Machine-learning estimates, not calculations

[ML-estimated HSE06] 4H-SiC (P63mc), Be on the Si site paired with S at a Si site: binding energy (positive if they attract) (Be_Si(-1) + S_Si(+2) → Be_Si–S_Si(+1)) = 1.23 eV
[estimated HSE06] Al2O3 (R-3c), C on O moving with a neighbouring V_O, q = +2, corundum: migration barrier = 2.65 eV
[ML-HSE06] monoclinic HfO2 (P21/c), La on the Hf site next to a vacancy on the Hf site (remark: shallow levels aren't counted): transition level above valence band (0/-1) = 1.12 eV